Surrogate-model predictions for possibly hypothetical materials (not first-principles results)

[ML-r2SCAN meta-GGA] GaNb3RhSr2 (Cmme, orthorhombic): plasma frequency = 2.95 eV
[ML-r2SCAN meta-GGA] AgW2Zn6 (Amm2, orthorhombic): plasma frequency = 4.16 eV
[ML-r2SCAN meta-GGA] Sr3Ag3Al8 (Immm): plasma frequency = 3.59 eV
[ML-r2SCAN meta-GGA] BePd5Zn4 (P4/mmm, tetragonal): plasma frequency = 6.49 eV
[ML-r2SCAN meta-GGA] Ge2PtSr (Immm, orthorhombic): plasma frequency = 3.58 eV
[ML-r2SCAN meta-GGA] Au5Ga2Mn2Zn6 (Immm, orthorhombic): plasma frequency = 4.79 eV
[ML-r2SCAN meta-GGA] FeRh18Zn10B8 (P4/mbm): plasma frequency = 3.23 eV
[ML-r2SCAN meta-GGA] InMg2Pd4Sn (Fd-3m, cubic): plasma frequency = 7.08 eV
[ML-r2SCAN meta-GGA] CoNiPtRu (I-4m2, tetragonal): plasma frequency = 4.97 eV
[ML-r2SCAN meta-GGA] TiZnIrPt (Pmmm): plasma frequency = 5.14 eV
[ML-r2SCAN meta-GGA] Sc4Zn5In15Au4 (P-43n): plasma frequency = 3.08 eV
[ML-r2SCAN meta-GGA] La3Ni2Sn4 (C2/m): plasma frequency = 2.41 eV